Estimated by a model fitted to DFT

Calculations on a complex of tin replacing an aluminum atom and a titanium atom occupying an aluminum site in α-Al2O3 with ML-predicted HSE06 yield a pair binding energy (Sn_Al(+1) + Ti_Al(+1) → Sn_Al–Ti_Al(+2)) of -0.4 eV.